Surrogate-model predictions for materials that may not exist.

According to ML-HSE06 + SOC, InP0.875Sb0.125/In0.5625Al0.3125Ga0.125P on InP(001) (remark: this method failed a lab check) has a conduction band discontinuity ΔEc (positive if higher in In0.5625Al0.3125Ga0.125P) of 0.52 eV.

At the ML-HSE06 + SOC level, the interface of SiSn (Sn content 12.5%) with SiGe (Ge content 81.25%) on Si0.90625Ge0.09375(001) (remark: this method failed a lab check) shows a conduction band discontinuity ΔEc (positive if higher in Si0.1875Ge0.8125) of 0.34 eV.